## Sc2GaSi (space group Amm2), (013) surface
ML-RPBE results
E_ads(O) from RPBE: -1.90 eV

## CaPt10Ag18Pd3 (space group Pmn2_1), (230) facet
an ML model of the study of adsorption in HSE06 (starting from r²SCAN's structures) results
HSE06 adsorption energy of O: 1.08 eV

## Mg4Ti3C6 (space group R-3m), (11-20) facet
ML-RPBE results
E_ads(C) from RPBE: 2.09 eV

## Cr39Fe4Mo2 (space group P1), (1-10) facet
ML-RPBE results
E_ads(O) from RPBE: -1.62 eV

## Zn5Rh4Hg2 (space group I4/mmm), (001) surface
ML-r2SCAN meta-GGA results
Cl adsorption energy (r2SCAN): -0.10 eV

## monocalcium gallate (space group P2_1), (001) facet
ML-RPBE results
energy of adsorption of CO (GGA-RPBE): -0.39 eV

## Al2GeO5 (space group Cmcm), (100) facet
ML-r2SCAN meta-GGA results
E_ads of H2O (r2SCAN): -1.21 eV

## CoBe3 (space group Pm-3m), (110) surface
ML-RPBE results
E_ads(S) from RPBE: -2.11 eV

## AgNiTe2 (space group R-3m), (10-14) surface
ML-RPBE results
energy of adsorption of NH2 (GGA-RPBE): 0.84 eV

## Ti5AlPb2 (space group I4/mcm), (001) surface
ML-RPBE results
E_ads(C) from RPBE: 0.30 eV

## Pt4Ge (space group P4/mbm), (101) facet
an ML model of the study of adsorption in HSE06+D4 (starting from r²SCAN's structures) results
HSE06-D4 E_ad of O: 1.31 eV

## YRuRhH2 (space group P6_3/mmc), (10-12) facet
an ML model of the study of adsorption in HSE06 (starting from r²SCAN's structures) results
HSE06 adsorption energy of O: -0.97 eV

## Ho2NiSi3 (space group P6/mmm), (10-10) facet
an ML model of the study of adsorption in HSE06 (starting from r²SCAN's structures) results
HSE06 adsorption energy of Cl: -2.70 eV

## Zr6Ta2C7 (space group Fm-3m), (110) facet
an ML model of the study of adsorption in HSE06 (starting from r²SCAN's structures) results
adsorption energy E_ads of OH calculated with the HSE06 hybrid functional: -2.20 eV

## SrSi5O11 (space group Pnma), (010) facet
an ML model of the study of adsorption in HSE06+D4 (starting from r²SCAN's structures) results
HSE06-D4 adsorption energy of HCOO: -0.78 eV

## Y3Zn8Al19 (space group P6_3/mmc), (11-20) facet
an ML model of the study of adsorption in HSE06+D4 (starting from r²SCAN's structures) results
HSE06-D4 E_ad of H: -0.39 eV

## SiVIr2 (space group Cmcm), (130) facet
an ML model of the study of adsorption in HSE06+D4 (starting from r²SCAN's structures) results
HSE06-D4 E_ad of N: -1.36 eV

## GdTaO4 (space group P2/c), (11-1) surface
ML-RPBE results
E_ads(H) from RPBE: 1.41 eV

## Nb5S4 (space group I4/m), (110) facet
an ML model of the study of adsorption in HSE06 (starting from r²SCAN's structures) results
HSE06 adsorption energy of N: -0.10 eV

## Ag15SnO24 (space group R-3), (0001) facet
ML-RPBE results
E_ads(H) from RPBE: -1.93 eV

## Cr5B6 (space group Cmmm), (131) facet
ML-BEEF-vdW, on RPBE's structures results
energy of adsorption E_ad of hydrogen at the BEEF-vdW level: -0.40 eV

## Y3MgAlS7 (space group P6_3), (10-10) facet
an ML model of the study of adsorption in HSE06+D4 (starting from r²SCAN's structures) results
HSE06-D4 adsorption energy of CO: -0.68 eV

## In7Si2 (space group P6_3/m), (11-20) facet
ML-r2SCAN meta-GGA results
H adsorption energy (r2SCAN): 0.13 eV

## MgRhAuZn (space group Pmmm), (012) facet
ML-r2SCAN meta-GGA results
E_ads of NH3 (r2SCAN): -0.97 eV